ML-r2SCAN+rVV10 predicts that amorphous Nb71Ta29 oxide (remark: a learned potential made the glass) has a gravimetric density of 5.0 g/cm3.
ML-r²SCAN gives the (001) surface of Y2MnRh3Ge4 (P-4m2) a γ_surf of 1.5 J/m^2.
ML-r2SCAN+rVV10 predicts that bilayer Li2Hf(OH)6 (remark: this method failed a lab check) has an energy per unit area required to separate the layers of 0.50 J/m^2.
ML-r²SCAN predicts that Au in Al at 450 K has a grain boundary segregation free energy of -0.5 eV.